{"formula": "YRh2Pd2", "sg": "I4/mmm", "xc": "ML-r²SCAN", "room-temperature resistivity [μΩ cm]": 20}
{"formula": "YRu2As2", "sg": "P4mm", "xc": "ML-r²SCAN", "room-temperature resistivity [μΩ cm]": 35}
{"formula": "Cu7Ag", "sg": "Fm-3m", "xc": "ML-r²SCAN", "room-temperature resistivity [μΩ cm]": 2.3}
{"formula": "Hf8ON4", "sg": "P-4m2", "xc": "ML-r²SCAN", "room-temperature resistivity [μΩ cm]": 79}
{"formula": "GaAg4Ir4O14", "sg": "Amm2", "xc": "ML-r²SCAN", "room-temperature resistivity [μΩ cm]": 83}
{"formula": "TaNbB4", "sg": "P6/mmm", "xc": "ML-r²SCAN", "room-temperature resistivity [μΩ cm]": 10}
{"formula": "Pt3AlGe2", "sg": "P6/mmm", "xc": "ML-r²SCAN", "room-temperature resistivity [μΩ cm]": 20}
{"formula": "WNi2Pt6", "sg": "C2/m", "xc": "ML-r²SCAN", "room-temperature resistivity [μΩ cm]": 33}
{"formula": "SrAuGa", "sg": "P2_13", "xc": "ML-r²SCAN", "room-temperature resistivity [μΩ cm]": 37}
{"formula": "VRe2Ir2PtF2", "sg": "P21/m", "xc": "ML-r²SCAN", "room-temperature resistivity [μΩ cm]": 40}
{"formula": "ScAl3Ru3N", "sg": "P-1", "xc": "ML-PBEsol+SOC", "room-temperature resistivity [μΩ cm]": 53}
{"formula": "Pd6Au5As", "sg": "Immm", "xc": "ML-r²SCAN", "room-temperature resistivity [μΩ cm]": 10}
{"formula": "Co3Al3Si4", "sg": "Im-3m", "xc": "ML-r²SCAN", "room-temperature resistivity [μΩ cm]": 32}
{"formula": "Pt8Sb", "sg": "P-3m1", "xc": "ML-PBEsol", "room-temperature resistivity [μΩ cm]": 31}
{"formula": "Y3Ir2Ge3", "sg": "Cmcm", "xc": "ML-PBEsol", "room-temperature resistivity [μΩ cm]": 60}
{"formula": "Sr6LiZr2Zn15Ga4", "sg": "P2/m", "xc": "ML-r²SCAN", "room-temperature resistivity [μΩ cm]": 75}
{"formula": "Sc4TeSn3", "sg": "Cmmm", "xc": "ML-r²SCAN", "room-temperature resistivity [μΩ cm]": 28}
{"formula": "Cs3NbBi5", "sg": "Fm-3m", "xc": "ML-r²SCAN", "room-temperature resistivity [μΩ cm]": 118}
{"formula": "Ba2Ir4Sn3Sb", "sg": "P-4m2", "xc": "ML-r²SCAN", "room-temperature resistivity [μΩ cm]": 53}
{"formula": "Rh5AgP", "sg": "P4/mmm", "xc": "ML-r²SCAN", "room-temperature resistivity [μΩ cm]": 22}
{"formula": "CaAuAl2", "sg": "Cmcm", "xc": "ML-r²SCAN", "room-temperature resistivity [μΩ cm]": 14}
{"formula": "Nb2VC2", "sg": "C2/m", "xc": "ML-r²SCAN", "room-temperature resistivity [μΩ cm]": 27}
{"formula": "ScFe2Ga2", "sg": "P4/nmm", "xc": "ML-r²SCAN", "room-temperature resistivity [μΩ cm]": 54}
{"formula": "Lu3Mg4Ge2N10", "sg": "P-3m1", "xc": "ML-PBEsol", "room-temperature resistivity [μΩ cm]": 51}
{"formula": "Sr3SnO", "sg": "Pm-3m", "xc": "ML-r²SCAN", "room-temperature resistivity [μΩ cm]": 47}
{"formula": "ZnPtCrO3", "sg": "R3m", "xc": "ML-PBEsol", "room-temperature resistivity [μΩ cm]": 14}
{"formula": "TiVB2", "sg": "Amm2", "xc": "ML-r²SCAN", "room-temperature resistivity [μΩ cm]": 14}
{"formula": "La2Ni2Ru3Pt2", "sg": "R-3m", "xc": "ML-r²SCAN", "room-temperature resistivity [μΩ cm]": 85}
{"formula": "Sc3AuS", "sg": "Cmcm", "xc": "ML-r²SCAN", "room-temperature resistivity [μΩ cm]": 72}
{"formula": "Ba2Rh6As5", "sg": "I4/mmm", "xc": "ML-r²SCAN", "room-temperature resistivity [μΩ cm]": 37}
{"formula": "Hf3WC4", "sg": "Cmmm", "xc": "ML-PBEsol", "room-temperature resistivity [μΩ cm]": 26}
{"formula": "ZrWFe4", "sg": "F-43m", "xc": "ML-PBEsol+SOC", "room-temperature resistivity [μΩ cm]": 58}